Machine-learning estimates, not calculations

{"formula": "chromium dioxide (100) (P42/mnm)/PaAs(100) (Fm-3m) stack", "xc": "ML-r2SCAN+rVV10", "ideal work of separation (W_sep) [J m⁻²]": 2.81}
{"formula": "R-3m PtCoO2(0001) on Pm-3m TlBr(110)", "xc": "ML-r2SCAN+rVV10", "remark": "this method failed a lab check: work of separation", "ideal work of separation (W_sep) [J m⁻²]": 1.96}
{"formula": "barium zinc oxysulfide (110) (Cmcm)/BaMg2As2(10-11) (P-3m1) stack", "xc": "ML-r2SCAN+rVV10", "ideal work of separation (W_sep) [J m⁻²]": 1.4}
{"formula": "sodium phosphide (0001) (P63/mmc)/distrontium silicide (010) (Pnma) stack", "xc": "ML-r2SCAN+rVV10", "ideal work of separation (W_sep) [J m⁻²]": 0.91}
{"formula": "F-43m HfPdSn(100) on F-43m CdTe(110)", "xc": "ML-r2SCAN+rVV10", "ideal work of separation (W_sep) [J m⁻²]": 1.24}
{"formula": "lead(100) (Fm-3m)/AlTi4N3(0001) (P63/mmc) stack", "xc": "ML-r2SCAN+rVV10", "ideal work of separation (W_sep) [J m⁻²]": 2.57}
{"formula": "NbIr3(110) (Pm-3m)/titanium disilicide (010) (Cmcm) stack", "xc": "ML-r2SCAN+rVV10", "ideal work of separation (W_sep) [J m⁻²]": 5.04}
{"formula": "Cu3Al(021) (Pmmn)/thulium(0001) (P63/mmc) stack", "xc": "ML-r2SCAN+rVV10", "ideal work of separation (W_sep) [J m⁻²]": 3.18}
{"formula": "Co2MnGe(111) (Fm-3m)/copper zinc silicon sulfide (010) (Pmn21) stack", "xc": "ML-r2SCAN+rVV10", "remark": "this method failed a lab check: work of separation", "ideal work of separation (W_sep) [J m⁻²]": 1.65}
{"formula": "molybdenum mononitride (10-10) (P63mc)/platinum digermanide (110) (Pnnm) stack", "xc": "ML-r2SCAN+rVV10", "ideal work of separation (W_sep) [J m⁻²]": 1.91}
{"formula": "Nb4O5(201) (P42/nmc)/trivanadium silicide (111) (Pm-3n) stack", "xc": "ML-r2SCAN+rVV10", "ideal work of separation (W_sep) [J m⁻²]": 3.28}
{"formula": "LaPd3(110) (Pm-3m)/silica(100) (P41212) stack", "xc": "ML-r2SCAN+rVV10", "remark": "this method failed a lab check: work of separation", "ideal work of separation (W_sep) [J m⁻²]": 2.52}